crystal  space group  method  wavelength of the reflectance dip [nm]
PdCu$_{3}$In$_{2}$  P$\bar{3}$m1  ML-r2SCAN meta-GGA  535
CaBa$_{3}$Zn$_{4}$  P4/mmm  ML-r2SCAN meta-GGA  675